README: all listed values are machine-learned estimates of what the stated method would give and should not be cited as calculations or measurements. Some random noise has been added.

When B on Ge's site next to Cu on Ge's site in diamond-cubic Ge (Fd-3m) is treated with ML-HSE, the binding energy (positive if they attract) (between neutral defects) is -0.1 eV.
Within ML-HSE, the total association energy (energy released when the vacancy and all dopants come together, all species neutral) for the As2S2V cluster in diamond cubic silicon (Fd-3m, #227) comes to about 9.37 eV.
ML-HSE puts the binding energy (positive if they attract) (between neutral defects) for the Au_{Si}–Ru_{Ge} center in zinc-blende Si₀.₅Ge₀.₅ (chemically ordered alloy) at 0.54 eV.
The predicted binding energy Eb (neutral pair from neutral constituents, positive = bound) for a defect pair of copper at an interstitial site and beryllium on the silicon site in zinc-blende Si0.5Ge0.5 (an ordered alloy), using ML-HSE, is 1.5 eV.
